Machine-learning estimates, not calculations

tetragonal WSi$_{2}$(110)/rhombohedral Bi$_{4}$Te$_{3}$(10$\bar{1}$4) junction; ML-r2SCAN+rVV10 (remark: this method failed a lab check: work of separation); ideal work of separation 1.5 J m⁻²
P4/mmm TaRu(111) on Im-3m W(100); ML-r2SCAN+rVV10; ideal work of separation 5.65 J m⁻²
tetragonal YSi$_{2}$(101)/orthorhombic AlInN$_{2}$(100) [wurtzite (11-20)] junction; ML-r2SCAN+rVV10 (remark: this method failed a lab check: work of separation); ideal work of separation 2.42 J m⁻²
I41/amd BaCu2O2(100) on Fm-3m BaF2(111); ML-r2SCAN+rVV10; ideal work of separation 0.57 J m⁻²
cubic AuZn(110)/zircon-type GdVO$_{4}$(100) junction; ML-r2SCAN+rVV10 (remark: this method failed a lab check: work of separation); ideal work of separation 0.67 J m⁻²
hexagonal Ru$_{7}$B$_{3}$(0001)/orthorhombic K$_{2}$Se$_{3}$(110) junction; ML-r2SCAN+rVV10 (remark: this method failed a lab check: work of separation); ideal work of separation 2.69 J m⁻²
HfO$_{2}$(001) [Pbca]/chalcopyrite CuBS$_{2}$(101) junction; ML-r2SCAN+rVV10; ideal work of separation 1.32 J m⁻²
β-Mo$_{2}$N(100)/tetragonal MoSi$_{2}$(101) junction; ML-r2SCAN+rVV10; ideal work of separation 3.21 J m⁻²